Estimated by a model fitted to DFT

Formula & Space group & System & Functional & Remark & Result \\
\hline
4H-CSi & - & Fᵢ–B_C complex & ML-HSE06 & shallow levels aren't counted & (0/2-) defect level above the top of the valence band 2.07 eV \\
monoclinic HfO2 & P21/c & interstitial Fe next to interstitial N & ML-predicted HSE06 & - & association energy (energy cost of separating the pair) for (Feᵢ-Nᵢ)³⁺ formed from Feᵢ²⁺ + Nᵢ⁺ 0.33 eV \\
GaN & - & Sr_Ga–B_Ga complex & ML-estimated HSE06 & shallow levels aren't counted & (0/-) defect level above the top of the valence band 1.04 eV \\